About these data: all values are estimated by a machine-learned model of the named method and are neither calculated nor measured. Some random noise has been added.

Within ML-predicted HSE06, the cluster binding energy (isolated neutral vacancy and dopants minus the neutral cluster) for a single CTe3V defect in germanium comes to 7.9 eV.
In the ML-predicted HSE06 description of an extra Fe atom between lattice sites immediately neighbouring Re at a site normally held by Cd in zinc-blende CdTe (remark: all defects neutral), the defect-defect binding energy is about 2.0 eV.
Evaluating the relaxed work of separation for Pb(001) on TaSi2(10-11) (C40 structure) with S at 2.7 atoms per nm² trapped beneath the film (remark: this method has passed no lab check, and failed one on pairs that react) with ML-predicted r2SCAN+rVV10 gives 0.83 J/m2.
The binding energy (drop in energy from two distant neutral defects to one neutral pair) that ML-predicted HSE06 assigns to Y at a site normally held by Si immediately neighbouring a single F atom replacing Si in SiGe (F-43m) is 2.9 eV.
In this work, the relaxed work of separation for SiC(11-20) (4H structure) covered first with S at 1.38 monolayer coverage and then with Ga(010) (remark: this method failed its lab check) at the ML-predicted r2SCAN+rVV10 level is 1.3 J/m².
When the Ir(111)/B-ended TiB2(0001) (aluminium diboride structure) interface with 9.0e14 atoms/cm² of B (remark: this method has passed no lab check, and failed one on pairs that react) is treated with ML-predicted r2SCAN+rVV10, the impurity-modified work of separation is about 4.02 J/m2.
Question: For Al on the Si sublattice at the interface of BaSi6 on Si(001) (remark: an idealized interface), what is the interface segregation energy (lowest-energy interface site minus semiconductor bulk site) in ML-predicted r2SCAN? Answer: -0.7 eV.
With ML-predicted r2SCAN+rVV10, the relaxed work of separation (cost per unit area of detaching the film, with the impurity on the more favourable face) for Sr(001) on rock salt-type ZrN(110) with Si at an areal density of 8.3 nm^-2 where the two meet (remark: this method has passed no lab check, and failed one on pairs that react) is 2.2 J/m2.
Using ML-predicted r2SCAN+rVV10, we find that the work of separation (relaxed separated slabs minus the joined interface, per unit area, with the impurity on its preferred side) for the Mo(110)/ζ-Fe2N-type Mo2C(101) junction incorporating N impurities at 9.4e14 cm⁻² (remark: this method has passed no lab check, and failed one on pairs that react) is 3.41 J/m2.
